Zr₃GeO₈ in I4̄2m, tetragonal
functional: ML-r2SCAN
average linear thermal expansion coefficient at room temperature: 6.7 10⁻⁶/K

Cl in the Ta matrix (T = 600 K)
functional: ML-r2SCAN
free energy of grain boundary segregation: -1.94 eV

In₂CaSiN₄(010) surface in Pna2₁, orthorhombic
functional: an ML model of the study of adsorption in HSE06+D4 (starting from r2SCAN's structures)
adsorption energy of oxygen from HSE06 with the D4 dispersion correction: 1.43 eV

a-Ge₁₄P₄Te₆₁Se₂₁ (at.%)
functional: ML-r2SCAN+D3
remark: a learned potential made the glass
formation energy E_f: 0.03 eV per atom

Al₂Zr₄C(210) surface in Fd3̄m, cubic
functional: ML-r2SCAN
surface energy: 2.00 J/m^2

YMnN₂ in P2₁/c, monoclinic
functional: ML-r2SCAN
ΔEf: -1.22 eV per atom

IrSn₂Si in Amm2, orthorhombic
functional: ML-r2SCAN
Drude plasma frequency: 5.02 eV

Ti₄NiS₈ in P1̄, triclinic
functional: ML-HSE06
predicted energy gap: 0.07 eV

Au₂Ni₈Te in C2/m, monoclinic
functional: ML-HSE06
predicted energy gap: 0.00 eV

RuNiNa₄O₆ in C2, monoclinic
functional: ML-r2SCAN+U
mh*: 9.8 m0

ReMg₂Sc₃ in Cmmm, orthorhombic
functional: ML-revTPSS
ΔEf: -0.07 eV per atom

two-layer VIrSe₄ slab
functional: ML-r2SCAN+rVV10
remark: this method failed a lab check
reversible work of separation per unit interface area: 0.375 J/m^2

Nb₅Ta₄Hf₆N₁₅(001) surface in C2, monoclinic
functional: ML-r2SCAN
work function: 3.74 eV

TaGaSr₂O₆ in I4/m, tetragonal, tantalum-site vanadium, in the growth that favours it most
functional: ML-r2SCAN with HSE06 band edges
remark: further charges may be stable
defect formation energy at mid-gap: 0.59 eV

a-SiO₂–La₂O₃–P₂O₅ (57.1 mol% SiO₂, 24.3 mol% La₂O₃, 18.6 mol% P₂O₅)
functional: ML-r2SCAN with HSE06's shift
remark: a learned potential made the glass; this method failed a lab check
predicted Tauc optical gap: 6.70 eV

a-Ta₇As₉₃ (at.%)
functional: ML-r2SCAN+rVV10
remark: a learned potential made the glass
ΔEf: 0.01 eV per atom